Machine-learning estimates, not calculations

bixbyite In2O3 (Ia-3), P on O's site next to Ti on In's site by ML-predicted hybrid DFT (HSE06) → binding energy of the complex for Fermi level at the host's own trapped hole's level (energy released on pairing) -0.78 eV
hexagonal lanthanum oxide, complex of an aluminum dopant on a lanthanum site and iron in an interstitial position (Al$_\text{La}$–Fe$_\text{i}$) by surrogate hybrid DFT (HSE06) (remark: shallow levels aren't counted) → (2+/+) CTL above the VBM 2.64 eV
silicon carbide (#186), iodine–vacancy pair moving on the carbon sublattice, 4H, -2 charge state by ML-estimated hybrid DFT (HSE06) → migration barrier 4.4 eV
monoclinic HfO2 (P21/c), Y on Hf's site next to interstitial Na by surrogate hybrid DFT (HSE06) → binding energy of the complex for Y$_\text{Hf}$[−] + Na$_\text{i}$[−] ⇌ (Y$_\text{Hf}$–Na$_\text{i}$)[2−] (energy released on pairing) 0.02 eV
HZO (#7), complex of a boron dopant on a hafnium site and a titanium dopant on a hafnium site (BHf–TiHf), an ordered alloy by ML-predicted hybrid DFT (HSE06) → binding energy of the complex for B$_\text{Hf}$[0] + Ti$_\text{Hf}$[0] ⇌ (B$_\text{Hf}$–Ti$_\text{Hf}$)[0] (energy released on pairing) 0.33 eV
α-quartz silica (#154), complex of a beryllium dopant on a silicon site and a scandium dopant on a silicon site (BeSi–ScSi) by surrogate hybrid DFT (HSE06) → binding energy of the complex for Be$_\text{Si}$[0] + Sc$_\text{Si}$[0] ⇌ (Be$_\text{Si}$–Sc$_\text{Si}$)[0] (energy released on pairing) 2.13 eV
gallium phosphide (#216), selenium–vacancy pair moving on the phosphorus sublattice, zinc-blende, +2 charge state by ML-estimated hybrid DFT (HSE06) → migration barrier 2.8 eV
α-Al2O3 (R-3c), Mg on Al's site next to Mo on Al's site by ML-predicted hybrid DFT (HSE06) (remark: shallow levels aren't counted) → (−/2−) CTL above the VBM 6.76 eV
wurtzite GaN (P63mc), Ga on N's site next to interstitial Li by surrogate hybrid DFT (HSE06) (remark: shallow levels aren't counted) → (0/−) CTL above the VBM 2.37 eV
IGZO (#10), complex of a sulfur dopant on an oxygen site and an oxygen interstitial (S$_\text{O}$–O$_\text{i}$), an ordered alloy by ML-predicted hybrid DFT (HSE06) → binding energy of the complex for S$_\text{O}$[2+] + O$_\text{i}$[0] ⇌ (S$_\text{O}$–O$_\text{i}$)[2+] (energy released on pairing) 1.45 eV
zinc-blende gallium arsenide (#216), complex of a copper dopant on a gallium site and chlorine in an interstitial position (Cu$_\text{Ga}$–Cl$_\text{i}$) by surrogate hybrid DFT (HSE06) → binding energy of the complex for Cu$_\text{Ga}$[2−] + Cl$_\text{i}$[+] ⇌ (Cu$_\text{Ga}$–Cl$_\text{i}$)[−] (energy released on pairing) 1.13 eV
hafnium silicate (#141), tungsten interstitial migration, zircon-type, +3 charge state by estimated DFT (r2SCAN) → migration barrier 1.11 eV
monoclinic zirconia, complex of a scandium dopant on a zirconium site and a tin dopant on a zirconium site (ScZr–SnZr) by ML-estimated hybrid DFT (HSE06) → binding energy of the complex for neutral defects (energy released on pairing) 0.13 eV
h-boron nitride, complex of a carbon dopant on a nitrogen site and sodium in an interstitial position (C$_\text{N}$–Na$_\text{i}$) by ML-hybrid DFT (HSE06) (remark: shallow levels aren't counted) → (+/0) CTL above the VBM 1.05 eV
cubic diamond (carbon), complex of substitutional molybdenum and substitutional oxygen (MoC–OC) by estimated hybrid DFT (HSE06) → binding energy of the complex for Mo$_\text{C}$[0] + O$_\text{C}$[−] ⇌ (Mo$_\text{C}$–O$_\text{C}$)[−] (energy released on pairing) 5.75 eV
germanium (#227), ruthenium interstitial migration, diamond-cubic, +1 charge state by ML-DFT (r2SCAN) → migration barrier 0.6 eV